In₂CrTeO₈ (Cmmm, #65) / ML-r²SCAN (remark: without LO-TO splitting) / highest Γ-point phonon frequency: 774 cm-1
Mg3Be2Se2N2 (R-3m) / ML-HSE06 (remark: without LO-TO splitting) / highest Γ-point phonon frequency: 904 cm-1